Compound & Space group & Method & Remark & Result \\
\hline
amorphous germanium-antimony-selenium-sulfur (23 at.% Ge, 31 at.% Sb, 29 at.% Se and 17 at.% S) & - & ML-HSE06 & a learned potential made the glass & estimated bandgap without tail states 1.65 eV \\
SrZrP$_2$ (strontium zirconium phosphide) & P42$_1$2 & ML-r2SCAN+rVV10 & - & incompressibility 71 GPa \\